Estimated by a model fitted to DFT

Calculations on P$\bar{6}$m2 GaSe(0001) covered by C2/m NbSb$_{2}$(10$\bar{1}$) with ML-predicted r2SCAN+rVV10 (remark: this method failed a lab check: work of separation) yield a work of interfacial separation of 0.26 J/m2. Calculations on P4/nmm InBi(001) on I4/mcm Fe2B(001) with ML-predicted r2SCAN+rVV10 yield a work of interfacial separation of 1.44 J/m2. With ML-predicted r2SCAN+rVV10, we obtain for Imm2 Cu$_{2}$SnTe$_{3}$(010) covered by Pnma PtGe(001) a work of interfacial separation of 1.08 J/m2. Calculations on P6$_{3}$/mmc CuScO$_{2}$(11$\bar{2}$0) covered by I4/mmm Sr$_{2}$TiO$_{4}$(001) with ML-predicted r2SCAN+rVV10 yield a work of interfacial separation of 1.61 J/m2. Calculations on F$\bar{4}$3m BP(111)B covered by Pmc2$_{1}$ AlInN$_{2}$(110) [wurtzite (10-10)] with ML-predicted r2SCAN+rVV10 yield a work of interfacial separation of 3.01 J/m2. With ML-predicted r2SCAN+rVV10, we obtain for P-6m2 NbN(10-10) on Pm-3m NdCd(110) a work of interfacial separation of 2.34 J/m2. Calculations on I4/mcm Mo5Si3(100) on Fm-3m Ir(111) with ML-predicted r2SCAN+rVV10 yield a work of interfacial separation of 5.02 J/m2. Calculations on R$\bar{3}$m NaYS$_{2}$(10$\bar{1}$4) covered by P4/nmm Bi$_{2}$OS$_{2}$(001) with ML-predicted r2SCAN+rVV10 yield a work of interfacial separation of 0.84 J/m2. With ML-predicted r2SCAN+rVV10, we obtain for Pnma Sb$_{2}$Se$_{3}$(100) covered by R$\bar{3}$m PtCoO$_{2}$(11$\bar{2}$0) (remark: this method failed a lab check: work of separation) a work of interfacial separation of 1.13 J/m2. With ML-predicted r2SCAN+rVV10, we obtain for Pm-3m MgAg(111) on Pm-3m HfIr3(111) a work of interfacial separation of 2.99 J/m2. With ML-predicted r2SCAN+rVV10, we obtain for P4/nmm PbBrF(001) covered by F$\bar{4}$3m GaAs(110) a work of interfacial separation of 0.19 J/m2. Calculations on Pm$\bar{3}$m TiRe(110) covered by Cmce Ga(100) with ML-predicted r2SCAN+rVV10 yield a work of interfacial separation of 3.69 J/m2. With ML-predicted r2SCAN+rVV10, we obtain for P4/mmm NbRu(110) covered by I4/m Ti$_{4}$O$_{5}$(100) a work of interfacial separation of 3.85 J/m2. Calculations on Cmcm TaB(001) covered by R$\bar{3}$m Y$_{2}$C(0001) with ML-predicted r2SCAN+rVV10 yield a work of interfacial separation of 2.68 J/m2. With ML-predicted r2SCAN+rVV10, we obtain for P$\bar{6}$m2 MoC(10$\bar{1}$0) covered by P6$_{3}$/mmc Tl(0001) a work of interfacial separation of 1.58 J/m2. With ML-predicted r2SCAN+rVV10, we obtain for R$\bar{3}$m NaYS$_{2}$(10$\bar{1}$4) covered by Fd$\bar{3}$m SrPd$_{2}$(100) (remark: this method failed a lab check: work of separation) a work of interfacial separation of 1.12 J/m2.